W3Ti on amorphous Al2O3 with 2 O/nm² between them by ML-r2SCAN (remark: a learned potential made the glass; this method failed a lab check) → Φ$_{m}$,eff 4.07 eV
Nb$_{3}$Hf/SiO$_{2}$ by ML-r2SCAN (remark: a learned potential made the glass; this method failed a lab check) → Φ$_{m}$,eff 3.85 eV
Lu3Ir on amorphous SiO2 by ML-r2SCAN (remark: a learned potential made the glass; this method failed a lab check) → Φ$_{m}$,eff 3.25 eV
Ta3Re on amorphous ZrO2 by ML-r2SCAN (remark: a learned potential made the glass; this method failed a lab check) → Φ$_{m}$,eff 3.94 eV